Estimates, from a fitted model

# ML-estimated maximum zone-centre phonon frequency [THz]; ML-estimated thermal conductivity κ [W m⁻¹ K⁻¹]; ML-estimated Debye θ [K]; ML-estimated melting point [K]
Rb2MoS3O: 24.8, 1.0, 170, 844
WSe3: 9.53, 5.0, 180, 1077
LiBe<sub>6</sub>Fe<sub>5</sub>Ag<sub>2</sub>O<sub>15</sub>: 27.1, 4.8, 560, 1460
NaNb<sub>2</sub>Ag: 8.79, 36, 250, 1237
CsGaF<sub>4</sub>: 17.8, 1.7, 260, 916
La<sub>4</sub>Ge<sub>2</sub>Se<sub>3</sub>O<sub>7</sub> (No. 141): 19.5, 2.8, 320, 1812
Sr<sub>2</sub>YNbS<sub>6</sub>: 12.3, 1.1, 300, 1672
CrSCl (chromium sulfide chloride): 11.8, 6.5, 300, 1108